ML-DFT (r2SCAN) predicts that CuHf₃B₄ (#187) has a shear modulus G of 136 GPa.